Zr2Si (dizirconium silicide) (I4/mcm, #140)
functional: ML-PBEsol
phonon-limited resistivity at 300 K: 21.5 μΩ cm

Au3W2Cr6Zn (P1, #1)
functional: ML-r²SCAN
phonon-limited resistivity at 300 K: 66 μΩ cm

Ti3IrSe8 (Cmme)
functional: ML-PBEsol with spin–orbit coupling
phonon-limited resistivity at 300 K: 87 μΩ cm

Zr4SiGePd2 (P21/m)
functional: ML-r²SCAN
phonon-limited resistivity at 300 K: 76 μΩ cm

Ir3Ge (I4/mcm, #140)
functional: ML-r²SCAN
phonon-limited resistivity at 300 K: 79 μΩ cm

CoMnGe (P3m1, #156)
functional: ML-PBEsol
phonon-limited resistivity at 300 K: 50 μΩ cm

Ru2BaAs2 (I4/mmm, #139)
functional: ML-r²SCAN
phonon-limited resistivity at 300 K: 30.0 μΩ cm

Y2MgN (Cmcm)
functional: ML-PBEsol with spin–orbit coupling
phonon-limited resistivity at 300 K: 61 μΩ cm

GaAgBa (P2_13, #198)
functional: ML-r²SCAN
phonon-limited resistivity at 300 K: 75 μΩ cm

MgNb8 (I4/mmm)
functional: ML-r²SCAN
phonon-limited resistivity at 300 K: 60 μΩ cm

NbSc2C (C2/m, #12)
functional: ML-r²SCAN
phonon-limited resistivity at 300 K: 72 μΩ cm

PdBaSi (P2_13, #198)
functional: ML-PBEsol with spin–orbit coupling
phonon-limited resistivity at 300 K: 46.0 μΩ cm

ScNi2CuTi2 (Cmmm)
functional: ML-r²SCAN
phonon-limited resistivity at 300 K: 40.9 μΩ cm

RhLaGe (I4_1md, #109)
functional: ML-PBEsol with spin–orbit coupling
phonon-limited resistivity at 300 K: 106 μΩ cm

LiCrGa2C (P3m1)
functional: ML-r²SCAN
phonon-limited resistivity at 300 K: 24.0 μΩ cm

Ni3InGa2 (P-6m2)
functional: ML-r²SCAN
phonon-limited resistivity at 300 K: 7.7 μΩ cm